Estimates for ideal, clean interfaces

- CuZn(110) on top of β-gallia-structured Al$_{2}$O$_{3}$(100): surrogate r2SCAN+rVV10 (remark: this method failed a lab check: a work of adhesion's change between two substrates) ideal work of separation 0.48 J/m²
- cubic V(100)/cubic ZrC(100) interface: surrogate r2SCAN+rVV10 ideal work of separation 3.45 J/m²
- cubic NiAl(110)/hexagonal HfB$_{2}$(11$\bar{2}$0) interface: surrogate r2SCAN+rVV10 ideal work of separation 3.63 J/m²
- orthorhombic Na$_{3}$AgO$_{2}$(001)/tetragonal WO$_{3}$(001) interface: surrogate r2SCAN+rVV10 ideal work of separation 0.69 J/m²
- P63/mmc Ru2B3(10-12) on Pm-3m PbTiO3(100): surrogate r2SCAN+rVV10 (remark: this method failed a lab check: work of separation) ideal work of separation 2.44 J/m²
- tetragonal MnPt(001)/cubic TaIr$_{3}$(111) interface: surrogate r2SCAN+rVV10 ideal work of separation 4.75 J/m²
- Sb(0001) on top of TiAl-terminated Ti$_{3}$AlC(001): surrogate r2SCAN+rVV10 (remark: this method has passed no lab check, and failed one on pairs that react) ideal work of separation 1.27 J/m²
- hexagonal Ti(0001)/TaN(10$\bar{1}$0) [P$\bar{6}$m2] interface: surrogate r2SCAN+rVV10 ideal work of separation 4.68 J/m²
- tetragonal TaAs(001)/hexagonal Pd$_{2}$Ge(10$\bar{1}$0) interface: surrogate r2SCAN+rVV10 ideal work of separation 4.5 J/m²
- Cd(0001) on top of TaSi$_{2}$(0001): surrogate r2SCAN+rVV10 (remark: this method has passed no lab check, and failed one on pairs that react) ideal work of separation 1.88 J/m²
- Fm-3m AgBr(100) on Fd-3m ZnGa2O4(100): surrogate r2SCAN+rVV10 ideal work of separation 0.87 J/m²
- Ga(010) on top of rock salt-structured TaN(001): surrogate r2SCAN+rVV10 (remark: this method has passed no lab check, and failed one on pairs that react) ideal work of separation 1.83 J/m²
- cubic ScNi$_{2}$(110)/hexagonal NbAu$_{2}$(10$\bar{1}$0) interface: surrogate r2SCAN+rVV10 ideal work of separation 4.4 J/m²
- orthorhombic Zn$_{2}$PN$_{3}$(100)/orthorhombic PtF$_{4}$(010) interface: surrogate r2SCAN+rVV10 ideal work of separation 1.31 J/m²
- I41/amd ScVO4(101) on Pbam Bi2Al4O9(100): surrogate r2SCAN+rVV10 ideal work of separation 0.73 J/m²
- R-3m B(01-12) on I4/mmm SrO2(001): surrogate r2SCAN+rVV10 ideal work of separation 4.47 J/m²